Estimates, from a fitted model

ML-estimated elastic constant C44 [GPa]
Co0.87Sn0.13 is 88
In0.8807Ga0.0464Te is 15.8
Eu5 Fe4 O21 Sm8 is 58
F1 I1 (I4/mmm) is 7.4
Nb0.57Mo0.43 is 49.9
Tb0.06Lu0.94 is 29.3
Sb7 Te3 is 32.8
ordered Li0.75K0.25 (I4/mcm) is 4.38
Sr0.7Ba0.3Cl2 is 10.6
Be1 Br1 Cl2 Cs1 is 5.5
Mo3Bi5Te2 is 32.7
Ni0.2Cu0.8 is 79
Gd1 O6 Sr2 Ta1 is 71
CrCoPd is 112